Approximate values: calculated results with some random noise added.

This section concerns a complex of substitutional S on the O site and substitutional Ti on the Ga site (SO–TiGa) in monoclinic gallium(III) oxide, whose pairing energy (S_{O}⁰ + Ti_{Ga}⁺ -> (S_{O}–Ti_{Ga})⁺, positive = bound) in approximate HSE06 is about -0.3 eV.
For C on Si's site next to C on Si's site in beta-Si3N4 (P63/m), the pairing energy (C_{Si}²⁻ + C_{Si}⁰ -> (C_{Si}–C_{Si})²⁻, positive = bound) at the approximate PBE0 level of theory is 2.01 eV.
In this work, the pairing energy (Si_{Hf}⁰ + Ti_{Hf}⁰ -> (Si_{Hf}–Ti_{Hf})⁰, positive = bound) for a complex of a Si-on-Hf antisite defect and substitutional Ti on the Hf site (SiHf–TiHf) in hafnon (hafnium orthosilicate) at the approximate r²SCAN level is 0.06 eV.
Density functional theory with approximate HSE06 puts the pairing energy (V_{Te}²⁺ + V_{Zn}²⁻ -> (V_{Te}–V_{Zn})⁰, positive = bound) for a complex of a Te vacancy and a Zn vacancy (VTe–VZn) in ZnTe (zinc telluride) (remark: v_Te can rearrange into a lower defect) at about 1.70 eV.
Within the approximate HSE06 approximation, the pairing energy (N_{O}³⁺ + Ti_{Hf}⁰ -> (N_{O}–Ti_{Hf})³⁺, positive = bound) for N on O's site next to Ti on Hf's site in monoclinic HfO2 (P21/c) (remark: the host may rearrange around N_O(+3)) takes the value 1.25 eV.
